Crystal; Space group; Case; Theory; DFT-RPBE adsorption energy E_ads of N [eV]
yttrium monotelluride (YTe); No. 225; (100) facet; ML-RPBE; 0.25